Rough figures, taken from calculations and perturbed at random

We ran approximate HSE06 on the C_O-N_O pair in polar orthorhombic HfO2 and found that its fixed-charge binding energy (q = -3) is -0.26 eV. When the N interstitial and S substituting for C side by side in 4H-SiC is calculated with approximate HSE06 (remark: N_i can rearrange into a lower defect), the binding energy (positive if they attract) (S_C(0) + N_i(-1) → S_C–N_i(-1)) is 1.13 eV. When the Al_Zr-La_Zr complex in HfZrO4 (Pc) (an ordered alloy) is calculated with approximate HSE06 (remark: the host may rearrange around Al_Zr–La_Zr(0)), the binding energy (positive if they attract) (Al_Zr(0) + La_Zr(0) → Al_Zr–La_Zr(0)) is 1.56 eV. We ran approximate HSE06 on Si on the B sublattice and interstitial H side by side in h-BN (P63/mmc) and found that its binding energy of the pair in charge state +2 is -0.77 eV. We ran approximate HSE06 on one Ga atom in place of a host Al atom in the first coordination shell of one Zr atom in place of a host Al atom in wurtzite AlN and found that its equilibrium binding energy at the valence band's top is 0.09 eV.